According to an ML model of the study of a defect (r²SCAN, against HSE06's band edges), a Cd self-interstitial in CdRa2O3 in C2/c (remark: further charges may be stable) has a formation energy of the defect with the Fermi level at mid-gap, under growth conditions that favour it of 1.83 eV.
According to ML-r²SCAN with HSE06 band edges, Mg at the Lu position in TaLuO4 in I4_1/a (in the growth environment that most promotes this defect) (remark: further charges may be stable) has an E_form (E_F at midgap) of 0.17 eV.
According to ML-r²SCAN+rVV10 with HSE06 band edges, Tl on the Np site in NpTl8S6 in R-3 (in the growth environment that most promotes this defect) (remark: further charges may be stable) has an E_form (E_F at midgap) of 0.73 eV.
At the ML-r²SCAN with HSE06 band edges level, B on Si's site in BaY2Si2O7F2 in P-1 (in the growth that favours it most) (remark: further charges may be stable) shows an E_form (E_F at midgap) of 0.17 eV.
According to an ML model of the study of a defect (r²SCAN+rVV10, against HSE06's band edges), the H interstitial in PdCs2I4 in P4/mmm (remark: further charges may be stable) has a formation energy of the defect with the Fermi level at mid-gap, under growth conditions that favour it of 1.68 eV.
At the ML-r²SCAN with HSE06 band edges level, H on the Hg site in C4H6HgN8 in I4_1/a (in the growth environment that most promotes this defect) (remark: further charges may be stable) shows an E_form (E_F at midgap) of 1.39 eV.
According to an ML model of the study of a defect (r²SCAN, against HSE06's band edges, with one trapped carrier's self-interaction removed), the K interstitial in BaSiAs2O6 in P2_12_12_1 (remark: further charges may be stable) has a formation energy of the defect with the Fermi level at mid-gap, under growth conditions that favour it of 1.86 eV.
At the ML model of the study of a defect (r²SCAN, against HSE06's band edges) level, Cd at the In position in InP in P6_3mc (remark: further charges may be stable) shows a formation energy of the defect with the Fermi level at mid-gap, under growth conditions that favour it of 0.36 eV.
According to ML-r²SCAN+rVV10 with HSE06 band edges, Ho on Ge's site in GeS2 in P21/c (in the growth that favours it most) (remark: further charges may be stable) has an E_form (E_F at midgap) of 1.94 eV.
At the ML-r²SCAN with HSE06 band edges level, P at the vanadium position in VBiO4 in I4_1/a (in the growth environment that most promotes this defect) (remark: further charges may be stable) shows an E_form (E_F at midgap) of 0.28 eV.
According to ML-r²SCAN with HSE06 band edges, Li at the Sr position in SrSeO3 in P2_1/m (in the growth environment that most promotes this defect) (remark: further charges may be stable) has an E_form (E_F at midgap) of 0.43 eV.
According to ML-r²SCAN+rVV10 with HSE06 band edges, a Cu-site vacancy in Mg14CuBS16 in I-42m (in the growth environment that most promotes this defect) (remark: further charges may be stable) has an E_form (E_F at midgap) of 0.03 eV.